| formula | space group | case | theory | remark | result |
|---|---|---|---|---|---|
| TeSe | P1 | - | ML-r2SCAN and r2SCAN+rVV10 | - | electronic permittivity 17.7 |
| Ag on AlGaN<sub>2</sub> (10-10) | - | - | ML-r2SCAN with HSE06 band edges | this method failed a lab check | electron barrier 2.17 eV |
| tetragonal SnO<sub>2</sub> (110) deposited on rhombohedral RhF<sub>3</sub> (10-14) | - | - | ML-r2SCAN+rVV10 with HSE06 band edges | - | valence offset (film less substrate) -0.90 eV |
| SrAl2SiS6 | P-1 | - | ML-HSE06 | - | predicted band gap 3.95 eV |
| Li<sub>2</sub>GeTe<sub>3</sub> | Imm2, orthorhombic | - | ML-r2SCAN+rVV10 | - | bulk modulus 26.2 GPa |
| Sc<sub>3</sub>SiTe<sub>2</sub> | Immm, orthorhombic | - | ML-PBEsol | - | phonon-limited resistivity at 300 K 24.2 μΩ cm |
| Ag<sub>2</sub>CdSnTe<sub>4</sub> | I-4, tetragonal | - | ML-r2SCAN and r2SCAN+rVV10 | - | static permittivity 13.3 |
| glassy Sn–Ge–Te (21 at.% Sn, 47 at.% Ge and 32 at.% Te) | - | - | ML-r2SCAN with HSE06's shift | a learned potential made the glass; this method failed a lab check | predicted Tauc gap 0.27 eV |
| Zn3TeS2 | Cc | Al on Zn's site | an ML model of the study of a defect (r2SCAN, against HSE06's band edges) | further charges may be stable | defect's formation energy in mid-gap, under the growth that favours it 0.05 eV |
| GaAs<sub>1−x</sub>P<sub>x</sub> (x = 0.3125)–Si<sub>0.125</sub>Ge<sub>0.75</sub>Sn<sub>0.125</sub> heterointerface, coherently strained to (001)-oriented GaAs | - | - | ML-HSE06+SOC | this method failed a lab check | hole barrier from the first layer into the second -0.80 eV |
| As (0001) contact to HfS<sub>2</sub> monolayer | - | - | ML-r2SCAN+rVV10 with HSE06 band edges | this method failed a lab check | electron barrier 0.24 eV |
| Li<sub>4</sub>La<sub>3</sub>Pt<sub>4</sub> | Immm, orthorhombic | - | ML-r2SCAN | - | energy of formation -0.86 eV/atom |
| Ca<sub>2</sub>CrSbO<sub>6</sub> | Pmn2<sub>1</sub>, orthorhombic | - | ML-r2SCAN+U and HSE06 | - | static permittivity 13.7 |
| glassy AlLaSiO<sub>x</sub> (Al:La:Si = 49:34:17) | - | - | ML-r2SCAN | a learned potential made the glass | formation energy -3.33 eV/atom |
| Sb25GaO39 | P1 | Sb on Ga's site | ML-HSE06 | further charges may be stable | transition level above valence band (+1/0) 1.72 eV |
| I in Mo at 700 K | - | - | ML-r2SCAN | - | free energy of segregation to grain boundaries -1.72 eV |